According to an ML model of a dielectric-dependent hybrid+SOC, the NaTa0.5Sb0.5O3/PbTi0.25Ge0.75O3 heterojunction (substrate: KTaO3(001)) (remark: this method failed a lab check) has a valence band discontinuity ΔE_v (positive if higher in the first layer) of -1.42 eV. According to ML-DFT-r2SCAN, Zn4B2S6O25 (space group P-3, No. 147) has an estimated E_g of 5.72 eV. According to ML-DFT-r2SCAN, C/W site exchange in CW2S8 (space group C2/c, No. 15) (charge: 0) has a formation energy of a close antisite pair of 3.73 eV. According to ML-DFT-r2SCAN, Ge/Hf site exchange in HfGe (space group Pmma, No. 51) (charge: 0) has a formation energy of a close antisite pair of 4.34 eV. At the ML-DFT-r2SCAN level, Zr6SnC (space group R-3, No. 148) shows a plasma frequency of 2.39 eV. According to ML-r²SCAN+rVV10 with HSE06 band edges, AlSb(100) on tetragonal NiCl2(100), fit 3 has a valence band discontinuity ΔE_v (positive if higher in the film) of 2.44 eV. At the ML-r²SCAN with HSE06's shift level, a-Se40S30Ge18As12 (remark: a learned potential made the glass; this method failed a lab check) shows an estimated E_Tauc of 1.98 eV. According to ML-r²SCAN+rVV10, the (102) surface of PbICl (space group P4/nmm) (from the bulk band edges) has a valence band maximum below the vacuum level of 6.60 eV. According to ML-r²SCAN+rVV10 with HSE06 band edges, the ScRh3(100)/Zr3N4(100) interface (remark: this method failed a lab check) has a Schottky barrier to the conduction band of 0.29 eV. According to ML-DFT-r2SCAN, the VPt2/Ga2AsSb(001) metal-semiconductor junction has an interface energy per unit area of 0.60 J m-2. According to ML-DFT-r2SCAN, the Hf2Ga3/BAs(001) metal-semiconductor junction has an interface energy per unit area of 0.98 J m-2. At the ML-DFT-r2SCAN level, Nb2YLa (space group Cmcm) shows a shear modulus of elasticity of 22.4 GPa. At the ML-r²SCAN+rVV10 level, tetragonal GeO2(110) with a Cr5B3(001) overlayer (remark: this method failed a lab check) shows a work of separation per unit area of 2.84 J m-2. At the ML-r²SCAN+rVV10 with HSE06 band edges level, the Mo3Ga(100)/PrN(100) interface (remark: this method failed a lab check; 4f levels left out) shows a Schottky barrier to the conduction band of -0.40 eV. According to ML-r²SCAN+rVV10, a (100)-oriented Ag2HgGeTe2S2 surface (space group C2, No. 5) has a surface energy γ of 0.35 J m-2. According to ML-HSE06+SOC, the InGaAs (In fraction 0.9375)/In0.8125Al0.1875As0.125P0.875 heterojunction (substrate: In0.875Al0.125As(110)) (remark: this method failed a lab check) has a conduction band discontinuity ΔE_c (positive if higher in the second layer) of 0.44 eV. At the ML-r²SCAN+rVV10 with HSE06 band edges level, the Pd(111)–rhombohedral oxyfluoride-structured YOF(0001) interface shows a Schottky barrier to the conduction band of 3.85 eV. According to ML-r²SCAN+rVV10, a-Si44Se35Ga21 (remark: a learned potential made the glass) has a tensile modulus of 61 GPa. According to ML-r²SCAN+rVV10, the Ga(010)–scheelite-structured PbWO4(001) interface (remark: this method failed a lab check) has an interface separation energy of 0.54 J m-2. According to ML-DFT-r2SCAN, a (01-12)-oriented Pt2Ta2B2C3 surface (space group P-3m1, No. 164) has a surface energy γ of 1.64 J m-2. According to ML-r²SCAN+rVV10, amorphous Ta61W20Ba19 oxide (remark: a learned potential made the glass) has a tensile modulus of 59 GPa. At the ML-r²SCAN+rVV10 level, amorphous Al89Zr8Ca3 oxide (remark: a learned potential made the glass) shows a density (d) of 3.38 g cm⁻³. According to ML-DFT-HSE06, the H(i) defect in Ba3ZnNb2O9 (space group P-3m1, No. 164) (remark: further charges may be stable) has a (0/+1) CTL above the VBM of 3.98 eV. At the ML-DFT-r2SCAN level, Au3In2 (space group Pnma, No. 62) shows a ΔE_f of -0.20 eV/atom. According to ML-r²SCAN+rVV10, a (-121)-oriented Cs(Hf2HO4)(Hf2H2O4)·2H2O surface (space group P-1, No. 2) (from the bulk band edges) has a valence band maximum below the vacuum level of 5.36 eV. According to ML-DFT-r2SCAN, a-Co67Si20Ba7Nb6 (remark: a learned potential made the glass; the modulus is about 15% above a fully relaxed glass's) has a tensile modulus of 115 GPa. At the ML-DFT-r2SCAN level, Gd2AlZn2In (space group P63/mmc, No. 194) shows a room-temperature resistivity of 45.4 μΩ·cm. At the ML-HSE06+D3 level, AgScTe2 (space group I-42d, No. 122) (remark: without LO-TO splitting) shows a highest optical phonon frequency at Γ of 244 cm-1. According to ML-DFT-HSE06, V on N's site in Sr2CaBN3 (space group P4/mmm) (remark: further charges may be stable) has a (-1/0) CTL above the VBM of 1.19 eV. At the ML-HSE06 with spin-orbit coupling where it matters, averaged at 300 K, over all directions level, Mn3Nb2Ge12Se17 (space group P213, No. 198) shows an average hole effective mass (HSE06) of 1.93 m_0. At the ML-r²SCAN+rVV10 level, a neutral Se vacancy in Hg3Al2Se6 (space group R3) (Se-rich) shows a ΔE_f of 1.49 eV. According to ML-r²SCAN+rVV10, Y3ZrS4 (space group Cmmm, No. 65) has a shear modulus of elasticity of 51 GPa.